an ML model of a dielectric-dependent hybrid + spin-orbit coupling predicts that KTaₓNb₁₋ₓO₃ (x = 0.5)/BiScO₃, (001) orientation, at the in-plane lattice constant of Ba₀.₅Sr₀.₅Zr₀.₇₅Hf₀.₂₅O₃ (remark: this method failed a lab check) has a conduction band offset (BiScO₃ relative to KTa₀.₅Nb₀.₅O₃) of 0.73 eV.
an ML model of a dielectric-dependent hybrid + spin-orbit coupling predicts that β-AlGaO₃/β-Al₀.₅In₀.₂₅Ga₁.₂₅O₃, (010) orientation, at the in-plane lattice constant of β-Al₀.₅Ga₁.₅O₃ (remark: this method failed a lab check) has a conduction band offset (β-Al₀.₅In₀.₂₅Ga₁.₂₅O₃ relative to β-AlGaO₃) of -0.92 eV.
an ML model of a dielectric-dependent hybrid + spin-orbit coupling gives β-(AlₓGa₁₋ₓ)₂O₃ (x = 0.375)/β-AlₓIn₁₋ₓGaO₃ (x = 0.5), (−201) orientation, at the in-plane lattice constant of β-AlGaO₃ (remark: this method failed a lab check) a conduction band offset (β-Al₀.₅In₀.₅GaO₃ relative to β-Al₀.₇₅Ga₁.₂₅O₃) of -0.63 eV.
an ML model of a dielectric-dependent hybrid + spin-orbit coupling gives NaTaO3/La0.5Bi0.5In0.5Y0.5O3 on PbSnO3(001) (remark: this method failed a lab check) a conduction band offset (La₀.₅Bi₀.₅In₀.₅Y₀.₅O₃ relative to NaTaO₃) of 0.79 eV.
an ML model of a dielectric-dependent hybrid + spin-orbit coupling gives PbHfO₃/BiGaₓY₁₋ₓO₃ (x = 0.5), (001) orientation, at the in-plane lattice constant of CaZr₀.₅Ge₀.₅O₃ (remark: this method failed a lab check) a conduction band offset (BiGa₀.₅Y₀.₅O₃ relative to PbHfO₃) of 0.69 eV.
an ML model of a dielectric-dependent hybrid + spin-orbit coupling predicts that β-Al0.5Ga1.5O3/β-Al0.75In0.5Ga0.75O3 on β-AlIn0.25Ga0.75O3(001) (remark: this method failed a lab check) has a conduction band offset (β-Al₀.₇₅In₀.₅Ga₀.₇₅O₃ relative to β-Al₀.₅Ga₁.₅O₃) of -0.36 eV.
an ML model of a dielectric-dependent hybrid + spin-orbit coupling predicts that β-Al₀.₂₅In₀.₂₅Ga₁.₅O₃/β-AlGaO₃, (001) orientation, at the in-plane lattice constant of β-In₂Te₃ (remark: this method failed a lab check) has a conduction band offset (β-AlGaO₃ relative to β-Al₀.₂₅In₀.₂₅Ga₁.₅O₃) of 0.75 eV.
an ML model of a dielectric-dependent hybrid + spin-orbit coupling gives PbTiO₃/K₀.₅Ag₀.₅Ta₀.₅Nb₀.₅O₃, (001) orientation, at the in-plane lattice constant of KTaO₃ (remark: this method failed a lab check) a conduction band offset (K₀.₅Ag₀.₅Ta₀.₅Nb₀.₅O₃ relative to PbTiO₃) of -0.12 eV.
an ML model of a dielectric-dependent hybrid + spin-orbit coupling gives CaₓPb₁₋ₓHfO₃ (x = 0.5)/Sr₀.₅Pb₀.₅Zr₀.₂₅Ti₀.₇₅O₃, (001) orientation, at the in-plane lattice constant of SrZr₀.₂₅Hf₀.₇₅O₃ (remark: this method failed a lab check) a conduction band offset (Sr₀.₅Pb₀.₅Zr₀.₂₅Ti₀.₇₅O₃ relative to Ca₀.₅Pb₀.₅HfO₃) of -1.83 eV.
an ML model of a dielectric-dependent hybrid + spin-orbit coupling predicts that β-(AlₓGa₁₋ₓ)₂O₃ (x = 0.75)/β-AlGaO₃, (010) orientation, at the in-plane lattice constant of β-Al₀.₇₅In₀.₂₅GaO₃ (remark: this method failed a lab check) has a conduction band offset (β-AlGaO₃ relative to β-Al₁.₅Ga₀.₅O₃) of -0.38 eV.
an ML model of a dielectric-dependent hybrid + spin-orbit coupling gives β-(AlₓGa₁₋ₓ)₂O₃ (x = 0.125)/β-(InₓGa₁₋ₓ)₂O₃ (x = 0.25), (010) orientation, at the in-plane lattice constant of β-Al₀.₂₅In₀.₅Ga₁.₂₅O₃ (remark: this method failed a lab check) a conduction band offset (β-In₀.₅Ga₁.₅O₃ relative to β-Al₀.₂₅Ga₁.₇₅O₃) of -0.55 eV.
an ML model of a dielectric-dependent hybrid + spin-orbit coupling predicts that Ba0.5Sr0.5ZrO3/PbTi0.25Ge0.75O3 on PrScO3(001) (remark: this method failed a lab check) has a conduction band offset (PbTi₀.₂₅Ge₀.₇₅O₃ relative to Ba₀.₅Sr₀.₅ZrO₃) of -1.74 eV.
an ML model of a dielectric-dependent hybrid + spin-orbit coupling predicts that Ba₀.₅Ca₀.₅Zr₀.₇₅Sn₀.₂₅O₃/La₀.₅Y₀.₅Al₀.₂₅Sc₀.₇₅O₃, (001) orientation, at the in-plane lattice constant of LaAl₀.₂₅Sc₀.₇₅O₃ (remark: this method failed a lab check) has a conduction band offset (La₀.₅Y₀.₅Al₀.₂₅Sc₀.₇₅O₃ relative to Ba₀.₅Ca₀.₅Zr₀.₇₅Sn₀.₂₅O₃) of 0.96 eV.
an ML model of a dielectric-dependent hybrid + spin-orbit coupling predicts that β-AlGaO3/β-AlIn0.5Ga0.5O3 on β-Ga2O3(001) (remark: this method failed a lab check) has a conduction band offset (β-AlIn₀.₅Ga₀.₅O₃ relative to β-AlGaO₃) of -0.75 eV.
an ML model of a dielectric-dependent hybrid + spin-orbit coupling predicts that β-Al₁.₂₅In₀.₂₅Ga₀.₅O₃/β-(InₓGa₁₋ₓ)₂O₃ (x = 0.125), (−201) orientation, at the in-plane lattice constant of β-Al₀.₅Ga₁.₅O₃ (remark: this method failed a lab check) has a conduction band offset (β-In₀.₂₅Ga₁.₇₅O₃ relative to β-Al₁.₂₅In₀.₂₅Ga₀.₅O₃) of -0.82 eV.
an ML model of a dielectric-dependent hybrid + spin-orbit coupling gives PbTiO₃/BaₓSr₁₋ₓTiO₃ (x = 0.5), (001) orientation, at the in-plane lattice constant of Ba₀.₅Pb₀.₅TiO₃ (remark: this method failed a lab check) a conduction band offset (Ba₀.₅Sr₀.₅TiO₃ relative to PbTiO₃) of 0.03 eV.